Rough figures, taken from calculations and perturbed at random

diamond cubic Si (Fd-3m), interstitial vanadium (V, which isn't a vacancy)
functional: approximate HSE
transition level above valence band (+1/0): 0.66 eV